Machine-learning estimates, not calculations

{"compound": "hexagonal molybdenum mononitride (11-20) on cubic FeCo(110)", "method": "ML-predicted r2SCAN+rVV10", "work of separation per unit area [J m⁻²]": 3.65}